formula	space group	case	method	surface formation energy [J m-2]
Ca5AgO6	C2/m	(111) surface	ML-r2SCAN	0.93